Machine-learning estimates, not calculations

ML-r²SCAN+rVV10 predicts that a FeRh(110)/NiF2(110) stack (remark: this method failed a lab check: work of separation) has an interface separation energy of 0.94 J/m2.